Crystal & Method & Remark & Work of separation W_sep [J/m²] \\
\hline
Mn5Ge3(10-10) [P63/mcm] deposited on V3Sn(100) [Pm-3n] & ML-r2SCAN+rVV10 & this method failed a lab check & 3.3 \\
I41/amd NbBO4(110) on P63/mmc Na3P(0001) & ML-r2SCAN+rVV10 & this method failed a lab check & 0.6 \\
TiSi(210) [Pnma] deposited on AlGaAs2(112) [P-4m2] [zincblende (110)] & ML-r2SCAN+rVV10 & this method failed a lab check & 1.3 \\
Fm-3m Li2S(110) on Ama2 Sr2GeSe4(010) & ML-r2SCAN+rVV10 & this method failed a lab check & 0.6 \\
BaF2(110) [Fm-3m] deposited on HfGeO4(001) [I41/a] & ML-r2SCAN+rVV10 & this method failed a lab check & 0.6 \\
Im-3m Li(100) on P3121 GeO2(10-10) & ML-r2SCAN+rVV10 & this method failed a lab check & 3.7 \\
Mg3P2(100) [Ia-3] deposited on BaTiO3(100) [P4mm] & ML-r2SCAN+rVV10 & this method failed a lab check & 1.3 \\
ZrSi2(010) [Cmcm] deposited on PtSi(011) [Pnma], lattice match 2 & ML-r2SCAN+rVV10 & this method failed a lab check & 2.8 \\
Hf3AlN(001) [Cmcm] deposited on Ba4Ta2O9(10-10) [P63/m] & ML-r2SCAN+rVV10 & this method failed a lab check & 1.1 \\
Cr3C2(001) [Pnma] deposited on NdRhO3(001) [Pnma] & ML-r2SCAN+rVV10 & this method failed a lab check & 4.0 \\
CuI(110) [F-43m] deposited on YRh2(100) [Fd-3m] & ML-r2SCAN+rVV10 & this method failed a lab check & 1.8 \\
MoS2(0001) [P63/mmc] deposited on MnF2(100) [P42/mnm] & ML-r2SCAN+rVV10 & this method failed a lab check & 0.3 \\